Learned estimates of DFT results (not simulated directly).

| crystal | symmetry | system | theory | remark | result |
|---|---|---|---|---|---|
| Pm3̄n W (100)/R3̄m RbHoS₂ (0001) interface | - | - | ML-r2SCAN+rVV10 | this method failed a lab check | work of separation 0.40 J/m2 |
| ThPtGa₃ | I4mm, #107 | (112) slab | ML-r²SCAN | - | oxygen adsorption energy calculated with the r²SCAN functional -1.65 eV |